| compound | space group | system | method | result |
|---|---|---|---|---|
| samarium zirconium tantalum oxide (SmZrTaO6) | No. 19 | - | ML-hybrid DFT (HSE06) | formation energy -3.42 eV per atom |
| nickel sulfide (Ni3S4) | No. 176 | (11-20) face | ML-r²SCAN+D4 | surface energy 0.61 J/m² |